These calculated values have been blurred a little, so none is exact.

For orthorhombic BaMgF₄(010) on top of hexagonal WS₂(0001), the approximate r2SCAN+rVV10 with HSE06 band edges VBM of the film relative to the substrate is -4.91 eV.
In the case of rhombohedral Al₄C₃(0001) on top of zircon-type ZrSiO₄(100), the VBM of the film relative to the substrate from approximate r2SCAN+rVV10 with HSE06 band edges is 4.07 eV.
With exchange and correlation described by approximate r2SCAN+rVV10 with HSE06 band edges, the VBM of the film relative to the substrate for orthorhombic perovskite BaTiO₃(100) on top of half-Heusler NbFeSb(110) is about -3.0 eV.
Approximate r2SCAN+rVV10 with HSE06 band edges puts the VBM of the film relative to the substrate for cubic MnSe(100) on top of tetragonal Na₃PaF₈(001) at 5.32 eV.
